Surrogate-model predictions

Crystal	Functional	Remark	Result
C2/m niobium ditelluride (201̄)/Fm3̄m lanthanum (111) stack	estimated r2SCAN+rVV10	-	work per unit area to separate the interface into two free surfaces 2.16 J m⁻²
Pm-3m CoGa(110) on I4122 CdAs2(100)	estimated r2SCAN+rVV10	this method failed a lab check: work of separation	work per unit area to separate the interface into two free surfaces 1.54 J m⁻²
osmium (0001) on top of Hf-terminated hafnium diboride (0001)	estimated r2SCAN+rVV10	this method has passed no lab check, and failed one on pairs that react	reversible work per unit area to separate the interface into two free surfaces 5.87 J m⁻²
cerium (111) on top of B-terminated ditungsten boride (001)	estimated r2SCAN+rVV10	this method has passed no lab check, and failed one on pairs that react	reversible work per unit area to separate the interface into two free surfaces 3.52 J m⁻²